ML estimates for possibly hypothetical materials (not calculations).

Within ML-r²SCAN+rVV10, monolayer PdSe2 on Ru(0001) is found to have an unrelaxed interfacial cleavage energy of 3.44 J/m2.

the Sn(101)/1L h-BN junction was studied in ML-r²SCAN+rVV10, where its unrelaxed interfacial cleavage energy equals 0.27 J/m2.

monolayer arsenene on Pb(111) was studied in ML-r²SCAN+rVV10, where its unrelaxed interfacial cleavage energy equals 0.41 J/m2.

the Mo(110)/1L MoS2 junction was studied in ML-r²SCAN+rVV10, where its unrelaxed interfacial cleavage energy equals 1.93 J/m2.

the Zn(10-10)/1L SnS junction was studied in ML-r²SCAN+rVV10, where its unrelaxed interfacial cleavage energy equals 0.52 J/m2.

the Sb(0001)/1L WSSe (S side down) junction was studied in ML-r²SCAN+rVV10, where its unrelaxed interfacial cleavage energy equals 0.25 J/m2.

Within ML-r²SCAN+rVV10, the NiSi2(111)/1L PtTe2 junction is found to have an unrelaxed interfacial cleavage energy of 0.76 J/m2.

monolayer ZrS3 on Bi(0001) was studied in ML-r²SCAN+rVV10, where its unrelaxed interfacial cleavage energy equals 0.31 J/m2.